Rough figures, taken from calculations and perturbed at random

bixbyite indium(III) oxide in Ia3̄, N on the O site adjacent to Al on the In site / approximate hybrid DFT (HSE06) (remark: the host may rearrange around Al_In–N_O(+5); Al_In–N_O(+5) may not be converged) / E_b for Al_In⁺ + N_O⁴⁺ ⇌ (Al_In–N_O)⁵⁺ (energy cost of separating the pair): 0.7 eV
cubic yttria in Ia3̄, O self-interstitial adjacent to the O self-interstitial / approximate hybrid DFT (HSE06) / E_b for Oᵢ²⁻ + Oᵢ⁰ ⇌ (Oᵢ–Oᵢ)²⁻ (energy cost of separating the pair): 0.28 eV
4H-SiC in P63mc, P on C's site next to P on Si's site / approximate hybrid DFT (HSE06) / E_b for E_F at midgap (energy cost of separating the pair): -0.38 eV
wurtzite ZnO in P63mc, Cl on O's site next to Mg on Zn's site / approximate hybrid DFT (HSE06) / E_b for E_F at midgap (energy cost of separating the pair): -0.01 eV